Surrogate-model predictions

{"compound": "sinoite (Si2N2O)", "system": "C replacing an O atom paired with interstitial Ni", "method": "ML-predicted HSE06", "binding energy (positive if they attract) (C_O(-2) + Ni_i(0) → C_O–Ni_i(-2)) [eV]": 0.94}
{"compound": "bulk 2H-MoS2", "system": "Nb at a site normally held by Mo adjacent to Ta at a site normally held by Mo", "method": "surrogate HSE06", "binding energy with pair and constituents neutral [eV]": -0.22}
{"compound": "α-quartz SiO2", "space_group": "P3221", "system": "complex of a copper atom at an interstitial site and a Cu_i interstitial", "method": "ML-predicted HSE06", "energy released by the reaction Cu_i(+1) + Cu_i(+2) → Cu_i–Cu_i(+3) [eV]": -1.39}
{"compound": "wurtzite GaN", "system": "nearest-neighbor pair of a Na interstitial and a vacancy on the N site", "method": "ML-estimated HSE06", "binding energy (positive if they attract) (Fermi level at the conduction band's bottom) [eV]": 1.22}
{"compound": "wurtzite AlN", "system": "Be_Al-Li_i pair", "method": "ML-predicted HSE06", "complex binding energy for total charge 0 [eV]": 1.19}
{"compound": "cubic CaF2", "system": "first-neighbour pair formed by a single Ge atom replacing Ca and Mg occupying one Ca site", "method": "ML-HSE06", "binding energy (Fermi level at mid-gap) [eV]": 0.37}
{"compound": "cubic Y2O3", "system": "substitutional Cl on the O sublattice next to a N atom occupying an O site", "method": "estimated HSE06", "complex binding energy for total charge -2 [eV]": -0.08}
{"compound": "HfZrO4", "space_group": "Pc", "system": "Cr at an interstitial site directly beside F at an interstitial site, an ordered alloy", "method": "ML-estimated HSE06", "binding energy associated with Cr_i(0) + F_i(-1) → Cr_i–F_i(-1) [eV]": 0.34}